# Learned estimates of DFT results for real and hypothetical materials (not simulated directly)

F6 Hf5 Ti1 (#12), (131) surface plane; ML-RPBE; RPBE-calculated nitrogen adsorption energy ΔE_N*: -2.09 eV
Cu7 In3 Pd8 (#38), (119) surface plane; ML-RPBE; RPBE-calculated hydrogen adsorption energy ΔE_H*: -0.33 eV
TiAl2Si (I4/mmm), (112) surface; ML-r²SCAN; Cl adsorption energy (r2SCAN): -1.56 eV
Al3 Pd2 (#164), (11-20) surface plane; ML-RPBE; RPBE-calculated carbon adsorption energy ΔE_C*: 3.53 eV
Cr1 Ir2 Ni2 (#71), (011) surface plane; ML-r²SCAN; N adsorption energy (r2SCAN): -1.09 eV
C3 Cr2 Ti2 (#12), (001) surface plane; ML-RPBE; RPBE-calculated sulfur adsorption energy ΔE_S*: -2.45 eV
Mo2 Tc1 (#164), (11-1) surface plane; ML-RPBE; DFT-RPBE CO adsorption energy: -1.77 eV
Mg1 Pd1 Sr1 Ti1 (#216), (100) surface plane; an ML model of the study of adsorption in HSE06+D4 (starting from r²SCAN's structures); nitrogen adsorption energy E_ads at the HSE06-D4 level: -2.13 eV
RhAg2 (Imma), (011) surface; ML-RPBE; RPBE-calculated oxygen adsorption energy ΔE_O*: 1.24 eV
Ag2 Hg2 S5 Si1 (#5), (100) surface plane; ML-RPBE; RPBE-calculated hydrogen adsorption energy ΔE_H*: 0.91 eV
Bi1 La6 Sb3 Te2 (#12), (100) surface plane; an ML model of the study of adsorption in HSE06 (starting from r²SCAN's structures); DFT-HSE06 adsorption energy of atomic hydrogen: 0.20 eV
Mn12 N5 (#162), (0001) surface plane; ML-r²SCAN; H adsorption energy (r2SCAN): -0.74 eV
Li1 Rh1 Sn1 (#62), (101) surface plane; ML-RPBE; RPBE-calculated hydrogen adsorption energy ΔE_H*: -0.39 eV
Ca1 In6 Tb1 (#123), (001) surface plane; ML-BEEF-vdW, on RPBE's structures; adsorption energy ΔE_H calculated with the BEEF-vdW functional: 0.10 eV
Au1 Se1 Sn1 (#12), (20-1) surface plane; an ML model of the study of adsorption in HSE06 (starting from r²SCAN+rVV10's structures); DFT-HSE06 adsorption energy of atomic sulfur: 0.35 eV
Mn7Al6B28 (P6/m), (11-20) surface; ML-RPBE; RPBE-calculated hydrogen adsorption energy ΔE_H*: -0.69 eV
Ba3Hf2O7 (I4/mmm), (001) surface; ML-BEEF-vdW, on RPBE's structures; adsorption energy ΔE_H calculated with the BEEF-vdW functional: 0.98 eV
Ca4 In1 O12 Rh2 Y1 (#8), (001) surface plane; ML-r²SCAN; DFT-r2SCAN OH adsorption energy: 0.63 eV
NiV2Se4 (C2/m), (112) surface; ML-r²SCAN; H adsorption energy (r2SCAN): 0.23 eV
γ′-Co3Al, (111) surface plane; ML-RPBE; DFT-RPBE CO adsorption energy: -1.57 eV
Co2 Ge1 Mn2 Ni2 Sb1 (#166), (01-12) surface plane; ML-RPBE; RPBE-calculated chlorine adsorption energy ΔE_Cl*: -1.26 eV
Ga3 Ir1 O18 Sc8 (#11), (001) surface plane; an ML model of the study of adsorption in HSE06+D4 (starting from r²SCAN's structures); hydrogen adsorption energy E_ads at the HSE06-D4 level: -0.07 eV
Ag3S2 (R32), (10-14) surface; ML-RPBE; RPBE-calculated nitrogen adsorption energy ΔE_N*: 2.08 eV
Mg1 Rh1 Ru7 Ta1 (#187), (21-30) surface plane; ML-r²SCAN; H adsorption energy (r2SCAN): -0.87 eV
Ga2 O11 Pb2 Re2 Si2 (#38), (115) surface plane; ML-RPBE; RPBE-calculated chlorine adsorption energy ΔE_Cl*: -1.38 eV
Pb1 Pt1 Ta1 (#216), (110) surface plane; ML-RPBE; DFT-RPBE COOH adsorption energy: -1.28 eV
Al1 Rh2 Zn1 (#139), (114) surface plane; an ML model of the study of adsorption in HSE06+D4 (starting from r²SCAN's structures); hydrogen adsorption energy E_ads at the HSE06-D4 level: -0.71 eV
O10 Pb3 Ti2 (#35), (010) surface plane; ML-r²SCAN; DFT-r2SCAN CO adsorption energy: -0.84 eV
Al1 Cr1 Sn3 (#87), (121) surface plane; ML-BEEF-vdW, on RPBE's structures; adsorption energy ΔE_H calculated with the BEEF-vdW functional: 0.10 eV
Ni1 Pd2 Te2 (#72), (010) surface plane; an ML model of the study of adsorption in HSE06 (starting from r²SCAN's structures); DFT-HSE06 adsorption energy of atomic oxygen: 2.69 eV
Al3 Ca3 Ni2 (#148), (10-11) surface plane; ML-RPBE; RPBE-calculated hydrogen adsorption energy ΔE_H*: -0.55 eV
B53 Ni1 Y27 (#187), (0001) surface plane; ML-BEEF-vdW, on RPBE's structures; adsorption energy ΔE_H calculated with the BEEF-vdW functional: -0.96 eV